Surrogate-model predictions

formula	theory	remark	work of separation (WoS) [J/m^2]
LaRh(001) (Cmcm)/Ba₂PdF₆(100) (Cmce) interface	estimated r2SCAN+rVV10	this method failed a lab check: work of separation	1.47